formula & space group & case & method & remark & result \\
\hline
hexagonal titanium & P6/mmm, #191 & isolated Cu solute atom & ML-DFT (r2SCAN) & - & heat of solution with respect to the pure elemental solute 0.43 eV \\
Ir₂Si (010) deposited on Y₂SiO₅ (111̄) & - & - & ML-r²SCAN+rVV10 & this method failed a lab check & work of separation per unit area 1.38 J/m2 \\
δ-NbN (100) deposited on InP (100) & - & - & ML-r²SCAN+rVV10 with HSE06 band edges & this method failed a lab check & n-type Schottky barrier 0.27 eV \\
tetragonal SnV₄O₉ & P4/n, #85 & - & ML-r²SCAN+U+rVV10 & - & estimated energy gap 1.25 eV \\
Ga₀.₅In₀.₅P/In₀.₃₁₂₅Al₀.₃₁₂₅Ga₀.₃₇₅As heterostructure, pseudomorphic on GaAs(001) & - & - & ML-HSE06+SOC & this method failed a lab check & barrier height for electrons going from In₀.₅Ga₀.₅P to In₀.₃₁₂₅Al₀.₃₁₂₅Ga₀.₃₇₅As -0.14 eV \\
Ge10Te3 & Im-3 & interstitial Cu & an ML model of the study of a defect (r²SCAN+rVV10, against HSE06's band edges) & further charges may be stable & defect formation energy for a midgap Fermi level, minimized over the allowed atomic chemical potentials 1.07 eV \\
TiTe₂ contact to SnSe₂ monolayer & - & - & ML-r²SCAN+rVV10 with HSE06 band edges & this method failed a lab check & n-type Schottky barrier 0.21 eV \\
a-Al₂O₃ with a Pb₃Tl overlayer & - & - & ML-DFT (r2SCAN) & a learned potential made the glass & rigid work of separation 0.25 J/m2 \\
rhombohedral LiTa(BO₃)₂ & R3̄, #148 & - & ML-DFT (r2SCAN) & - & estimated energy gap 4.44 eV \\
orthorhombic Tb₆HgSe₄(010) surface & Cmcm, #63 & - & ML-DFT (r2SCAN) & - & ΔE_H* (r2SCAN) -1.05 eV \\
tetragonal Li₄Si₃Ni₃Ag₂O₁₂ & I4̄, #82 & - & ML-DFT (r2SCAN) & without LO-TO splitting & highest optical phonon frequency at Γ 946 cm⁻¹ \\
trigonal ZnTaWN₃ & P3m1, #156 & - & ML-DFT (r2SCAN) & - & bulk resistivity at room temperature 49 μΩ-cm \\
Sr2MnOS3 & P1 & (010) surface, from the bulk band edges & ML-DFT (r2SCAN) & - & ionization potential (IP) 4.72 eV \\
Ni5GaTe2 & I4/mmm & - & ML-DFT (r2SCAN) & - & shear modulus μ 27.8 GPa \\
Mg₀.₆₂₅Hg₀.₃₇₅Se/GaSb₀.₅₆₂₅As₀.₄₃₇₅ heterostructure, pseudomorphic on GaSb(001) & - & - & ML-HSE06+SOC & this method failed a lab check & barrier height for holes going from Hg₀.₃₇₅Mg₀.₆₂₅Se to GaAs₀.₄₃₇₅Sb₀.₅₆₂₅ -1.39 eV \\
Cr2S3 & R-3c & S migration by the vacancy mechanism, charge: -2, path: the easiest & ML-r²SCAN on a learned potential's paths & - & migration barrier 1.65 eV \\
tetragonal Zn₅In₂S₈ & I4̄m2, #119 & - & ML-HSE06+D3 & - & E_form -0.84 eV/atom \\
monoclinic Y(IO₃)₃ & P2₁/c, #14 & interstitial O & ML-r²SCAN with HSE06 band edges & further charges may be stable & (0/+) defect level above the top of the valence band 1.47 eV \\
MgIn₂S₄ (100) deposited on Zn₂PN₃ (100) & - & - & ML-r²SCAN+rVV10 & this method failed a lab check & work of separation per unit area 0.78 J/m2 \\
hexagonal Nd₂OSeF₂ & P6₃/m, #176 & - & ML-hybrid DFT (HSE06) & 4f levels left out & estimated energy gap 3.81 eV \\
melt-quenched amorphous Ge₀.₃₉Te₀.₄₇Se₀.₁₄ & - & - & ML-r²SCAN+D3 & a learned potential made the glass & formation energy per atom (ΔEf) 0.01 eV/atom \\
RuSb₂ (110) deposited on Sb₂S₃ (100) & - & - & ML-r²SCAN+rVV10 & this method failed a lab check & work of separation per unit area 0.47 J/m2 \\
orthorhombic GdBi₃O₆ & Cmc2₁, #36 & - & ML-DFT (r2SCAN) & - & electronic dielectric constant 5.65 \\
rhombohedral NbCuO₂ & R3m, #160 & - & ML-r²SCAN+rVV10 & - & shear modulus μ 51 GPa \\